Surrogate-model predictions

At the ML-r²SCAN+rVV10 level, amorphous bismuth yttrium oxynitride (Bi<sub>0.56</sub>Y<sub>0.44</sub>O<sub>0.913</sub>N<sub>0.391</sub>) (remark: a learned potential made the glass) shows an average nearest-neighbor bond length of 2.301 Å. According to ML-r²SCAN, Nd<sub>2</sub>HfTiSe<sub>2</sub>O<sub>5</sub> (space group P1) has a conduction-band Fröhlich electron–phonon coupling constant of 3.45. At the ML-r²SCAN+rVV10 level, Sc<sub>8</sub>Ge<sub>6</sub>Se<sub>21</sub>S (space group Cmme) shows a cell volume per atom of 24.4 Å³/atom. According to ML-r²SCAN + SOC, C<sub>4</sub>H<sub>2</sub>O<sub>4</sub>Br<sub>2</sub> (space group P2<sub>1</sub>/c) has a coefficient α of the linear-in-k spin splitting in the conduction band of 0.0000 eV Å. At the ML-r²SCAN+rVV10 level, Ba<sub>15</sub>In<sub>5</sub>S<sub>12</sub>Br<sub>5</sub>O<sub>8</sub> (space group Cmcm) shows a predicted dE_g^dir/d ln V of -1.70 eV. At the ML-r²SCAN+rVV10 level, MnNb2S6 (space group P-1) shows a Θ<sub>D</sub> from the first moment of the phonon DOS of 456 K. At the ML-r²SCAN+U level, Ba<sub>2</sub>InMoO<sub>6</sub> (space group I4/mmm) shows a magnetic transition temperature from mean-field theory (MFT) of 21.8 K. At the ML-r²SCAN level, SrY2O4 (space group Fd-3m) shows a F<sub>vib</sub> including zero-point energy at 298 K of 23 meV per atom.